Formula; Space group; Theory; V-number
C₆H₆ZnN₁₀O₂S; P1̄, No. 2; ML-r²SCAN+rVV10 shifted to the HSE06 gap; 25.0
C16H13Br2NO; C2; ML-r²SCAN+rVV10 shifted to the HSE06 gap; 21.1
NaBiCo₂Cl₈; P2₁, No. 4; ML-r²SCAN+U+rVV10 shifted to the HSE06 gap; 26.2
Cs3CaHg2Cl9; P-3m1; ML-r²SCAN shifted to the HSE06 gap; 19.2
SeP₂O₇; P2₁, No. 4; ML-r²SCAN shifted to the HSE06 gap; 26.3
NbIn2Pd2F15; Amm2; ML-r²SCAN+U shifted to the HSE06 gap; 35.0
K₂SrCd₂O₄; C2/m, No. 12; ML-r²SCAN shifted to the HSE06 gap; 13.0
B₂₁H₁₂; R3c, No. 161; ML-r²SCAN+rVV10 shifted to the HSE06 gap; 24.1